Neural-network predictions for possibly hypothetical materials (not simulated directly):

ML-r2SCAN and r2SCAN+rVV10 predicts that BaAl2Te2Se2 (No. 2) has an ε∞ of 5.45.
ML-HSE predicts that Sr2TiMo8O28 (P-1) has a predicted VBM–CBM gap of 3.67 eV.
ML-r²SCAN gives a neutral Se vacancy defect in Ba8Bi3AsSe2 (No. 5) (Se-rich) a defect formation energy of 4.87 eV.
ML-r²SCAN predicts that Mn6Cu5Al (Immm) has a predicted VBM–CBM gap of 0.00 eV.
ML-r²SCAN gives SiAs2 (No. 205) an ωp of 2.87 eV.
ML-r²SCAN predicts that Y3Ge4Ga7 (No. 12) has an incompressibility of 76 GPa.
ML-r²SCAN predicts that Rh5Zn4Ga (No. 123) has a predicted VBM–CBM gap of 0.00 eV.
ML-r2SCAN with HSE06's shift predicts that a-ZrO2-La2O3-WO3 (14.6 mol% WO3 and 12.4 mol% La2O3, balance ZrO2) (remark: a learned potential made the glass; this method failed a lab check) has a predicted Tauc gap of 4.43 eV.